Estimates from a network trained on simulations (not calculations)

ML-DFT-r2SCAN run on tetragonal Mn₄CaB₄ [I4/m, no. 87] finished: cohesion energy = 4.73 eV atom⁻¹